Estimated by a model fitted to DFT

Within ML-estimated HSE06, substitutional O on the Se site paired with substitutional Zr on the W site at nearest-neighbour distance in bulk 2H-WSe2 (remark: shallow levels aren't counted) is found to have a transition level below conduction band (-1/-2) of 0.83 eV.

Within ML-predicted r2SCAN, Mo_Ge with a neighbouring V_Ge, q = 0 in Ge (diamond-cubic) is found to have an energy barrier for diffusion (excluding formation) of 1.48 eV.

The first-neighbour pair formed by Li at an interstitial site and one P atom in place of a host O atom in α-quartz SiO2 was studied in surrogate HSE06 (remark: shallow levels aren't counted), where its transition level above valence band (+1/0) equals 2.83 eV.

The Zr_Hf-Mn_i pair in monoclinic HfO2 was studied in ML-predicted HSE06 (remark: shallow levels aren't counted), where its +2/+1 level, VBM-referenced equals 2.74 eV.

Within estimated HSE06, the nearest-neighbour pair of As at a site normally held by O and the Na_Ti substitutional defect in rutile TiO2 is found to have a binding energy of the complex formed via As_O(+7) + Na_Ti(-3) → As_O–Na_Ti(+4) of 2.02 eV.

The Fe_Ga-Ta_Ga complex in zinc-blende GaAs (F-43m) was studied in ML-predicted HSE06 (remark: shallow levels aren't counted), where its transition level above valence band (+1/0) equals 0.88 eV.

The nearest-neighbour pair of interstitial K and P substituting for O in α-quartz GeO2 (P3121) was studied in ML-HSE06, where its defect-pair binding energy for P_O(+2) + K_i(+1) → P_O–K_i(+3) equals -0.34 eV.

Within ML-estimated HSE06, the C_N-Nb_B complex in h-BN (P63/mmc) is found to have an energy gain upon C_N(-1) + Nb_B(+1) → C_N–Nb_B(0) of 2.05 eV.

Within estimated HSE06, the first-neighbour pair formed by one O atom in an interstitial position and Se at a site normally held by O in β-Ga2O3 is found to have a binding energy (positive if they attract) (Se_O(+3) + O_i(+1) → Se_O–O_i(+4)) of 1.31 eV.

Within surrogate r2SCAN, diffusing Re interstitials, q = 0 in fluorite CaF2 is found to have a migration enthalpy of 1.55 eV.

C_Se–V_Se pair in charge state 0 in ZnSe (zinc-blende) was studied in ML-r2SCAN, where its migration energy equals 1.95 eV.

A Lu atom occupying an Al site next to substitutional Y on the Al sublattice in θ-Al2O3 was studied in surrogate HSE06 (remark: shallow levels aren't counted), where its position of the +1/0 level above the VBM equals 0.39 eV.